formula	symmetry	theory	bulk modulus B0 [GPa]
CuTi8NO7	No. 129	ML-r2SCAN+rVV10	214